A fitted model's guesses for possibly hypothetical materials (not first-principles results)

## Zr4FeCu3 [P4/mmm]
ML-r²SCAN results
daylight through a 10 nm film: 31.4 %

## YRuSiC [P4/nmm]
ML-r²SCAN results
interband ε2 (0.5 eV): 33.8

## Mg14MnFeO16 [P4/mmm], T/K = 300
ML-r²SCAN+U results
four phonon percent of heat carrying phonons scattering: 4.56

## Y3Sc2Ag30Se40 [Pnnm]
ML-r²SCAN results
density: 6.44 g/cm³

## Cs2Sn2Se5 [C2/c]
ML-r²SCAN+rVV10 results
volume: 34.9 Å³ per atom

## Lu2MnZrO6 [Ibca], T/K = 300
ML-r²SCAN+U results
heat capacity weighted anharmonic linewidth percent of frequency: 2.53

## MnPd7Sn2Te2 [I4/mmm]
ML-r²SCAN results
magnetisation: 0.211 T

## Ta4NbRu [P4/mmm]
ML-r²SCAN results
unscreened plasma energy of free electrons: 5.94 eV